Estimates only: a machine-learned model predicted what each named method would give, and no value below is a calculation or measurement. Some random noise has been added.

Evaluating the binding energy (neutral pair relative to its separate neutral parts, positive if bound) for substitutional Al on the Mo site paired with the F_S substitutional defect at nearest-neighbour distance in monolayer MoS$_{2}$ with ML-estimated HSE06 gives 2.2 eV.
The ML-estimated HSE06 number for the binding energy E_b for neutral pair from neutral constituents (positive means attraction) of Cl on As's site next to interstitial vanadium in cubic BAs (F-43m) is 1.5 eV.
Our ML-estimated HSE06 estimate of the complex binding energy (> 0 is attractive) for neutral pair from neutral constituents for Na on Hf's site next to interstitial Pd in HfO2 (Pca21) is 6.1 eV.
This section concerns La_B-Zrᵢ in c-boron nitride, whose binding energy (positive if they attract) (between neutral defects) in ML-estimated HSE06 is 0.0 eV.
For an Al interstitial adjacent to Si at the La position in hexagonal lanthanum oxide (P-3m1), the binding energy of the complex for neutral pair from neutral constituents (positive means attraction) at the ML-estimated HSE06 level of theory is 1.6 eV.
Modelling chlorine in an interstitial position neighboring an arsenic atom occupying an oxygen lattice site in beta-Ga$_2$O$_3$ (C2/m, no. 12) with ML-estimated HSE06, one finds that the pair binding energy (neutral pair from neutral constituents, positive = bound) is 0.2 eV.
The ML-estimated HSE06 data give the binding energy (positive if they attract) (between neutral defects) for C on P's site next to O on P's site in zinc-blende InP (F-43m) as about 1.4 eV.
In ML-estimated HSE06, the neutral complex binding energy associated with Cd occupying one W site and Bi substituting for W in adjacent positions in the monolayer WS$_{2}$ lattice is about 1.12 eV.
Checked the ML-estimated HSE06 Eb (isolated defects minus complex) for neutral pair from neutral constituents for a pair made of a substitutional Si impurity at the O site and a substitutional Ru impurity at the Ti site in rutile TiO2 and got about 1.6 eV.
In this work, the pairing energy for neutral pair from neutral constituents (positive if bound) for the Ca_La-Cu_La associate in hexagonal lanthanum(III) oxide at the ML-estimated HSE06 level is about -0.34 eV.
In the case of the Ca–Ta complex (Ca_{Ga}–Ta_{i}) in monoclinic InGaZnO4 (No. 10, modeled as an ordered alloy), the binding energy Eb (energy released on pairing) for neutral defects from ML-estimated HSE06 is about 3.45 eV.
ML-estimated HSE06 binding energy (positive if they attract) (between neutral defects) for Bi on Cu's site next to Li on Cu's site in Cu2O (Pn-3m): 1.0 eV.
The entry for a zirconium–chlorine defect pair (Zr$_{Ti}$–Cl$_{O}$) in rutile titanium dioxide records the ML-estimated HSE06 pairing energy for neutral pair from neutral constituents (positive if bound) as 1.0 eV.
Property: binding energy (positive if they attract) (between neutral defects); system: a vacancy of O next to Ti on Hf's site in HfSiO4 (I41/amd); ML-estimated HSE06 value: 0.3 eV.
Applied to Co on Al's site next to interstitial Zr in theta-Al2O3 (C2/m), ML-estimated HSE06 gives the pairing energy for neutral defects (energy cost of separating the pair) as 4.9 eV.
System: a vacancy of P next to interstitial vanadium in zinc-blende GaP (F-43m); functional: ML-estimated HSE06; E<sub>bind</sub> for neutral defects (energy released on pairing): 2.6 eV.
[ML-estimated HSE06] The binding energy (neutral pair from neutral constituents, energy released on pairing) for the Ru-Ta pair (Ru_Sn–Ta_i) in tetragonal SnO is 2.23 eV.
